Sc1 Y1 Zn6 in P-6m2 | ML-r²SCAN | Drude plasma energy ħΩ_p 4.6 eV
CeNiInAs2 in P4/nmm, (111) surface | an ML model of the study of adsorption in HSE06+D4 (starting from r2SCAN's structures) | H adsorption energy (HSE06+D4) -0.4 eV
Bi2 Pd2 Y1 in P21/m, (103) surface plane | ML-r²SCAN | WF 4.0 eV
Pt2 Sn1 Te3 in P-3m1 | ML-r2SCAN+rVV10 | formation energy -0.4 eV per atom